# A fitted model's guesses for known or invented materials (not simulated directly)

When Ca26CrF54 (Immm) is calculated with ML-DFT-HSE06, the estimated electronic band gap is 4.02 eV.